- Sc2TeO6 [Pnnm, orthorhombic]: ML-r²SCAN m_h* 3.7 mₑ
- barium zirconium nitride (BaZr4N6) [Cmcm, orthorhombic]: ML-r²SCAN m_h* 1.61 mₑ